# Neural-network predictions (not first-principles results)

We ran ML-r2SCAN+U on Cr3BaO10 (Pnnm) and found that its static dielectric constant ε_0 is 10.6.